compound & theory & remark & valence band discontinuity ΔE_v (positive if higher in the first layer) [eV] \\
\hline
AgTaO3/BaxPb1−xTiO3 (x = 0.5) heterostructure on a (001) LSAT substrate & an ML model of a dielectric-dependent hybrid+SOC & this method failed a lab check & -0.43 \\
β-Al1.5In0.25Ga0.25O3/β-AlGaO3 heterostructure on a (001) β-Al1.25In0.5Ga0.25O3 substrate & an ML model of a dielectric-dependent hybrid+SOC & this method failed a lab check & -0.19 \\
NaTa0.5Sb0.5O3/Na0.5Ag0.5TaO3 on LaGaO3(001) & an ML model of a dielectric-dependent hybrid+SOC & this method failed a lab check & -1.22 \\
LaScO3/PbSnO3 heterostructure on a (001) BiInO3 substrate & an ML model of a dielectric-dependent hybrid+SOC & this method failed a lab check & -0.53 \\